| compound | symmetry | theory | remark | result |
|---|---|---|---|---|
| Zn2Ga4Al5 | P-1, triclinic | ML-r2SCAN meta-GGA | - | unscreened plasma frequency 9.11 eV |
| K0.5Ag0.5Ta0.75Nb0.25O3/La0.5Bi0.5LuO3 interface, pseudomorphic on La0.5Bi0.5LuO3(001) | - | an ML model of a dielectric-dependent hybrid+SOC | this method failed a lab check | valence-band offset (K0.5Ag0.5Ta0.75Nb0.25O3 minus La0.5Bi0.5LuO3) -0.46 eV |
| Hf3Ti3RuAs2 | P-62m, hexagonal | ML-r2SCAN meta-GGA | - | predicted energy gap 0.00 eV |
| LuBi on amorphous ZrO2 | - | ML-r2SCAN meta-GGA | a learned potential made the glass | unrelaxed work of separation 2.22 J m-2 |